Neural-network predictions for real and hypothetical materials:

ML-hybrid DFT (HSE06) run on Ac3TeO9B(11-20) surface (P6_3), from the bulk band edges finished: IP = 5.80 eV
ML-r2SCAN+rVV10 run on P63/mcm Sc5Ge3(10-10) on Pnma CaSnO3(010), fit 4 (remark: this method failed a lab check) finished: W_sep = 4.21 J m⁻²
ML-DFT (r2SCAN) run on C8H6BrCl3O (P-1) finished: effective mass of a hole (m*h) = 7.3 m₀
ML-DFT (r2SCAN) run on InGeAsO6 (P4_2nm) finished: ion-clamped dielectric constant = 4.26